ML-r2SCAN+rVV10 gives PbGeTeSe (Pmn21) an effective mass of a hole (m*h) of 0.257 m0.